Estimated by a model fitted to DFT

{"formula": "α-Al2O3", "case": "Re on Al's site next to Zr on Al's site", "xc": "estimated HSE06", "pair binding energy for a Fermi level at mid-gap [eV]": -0.01}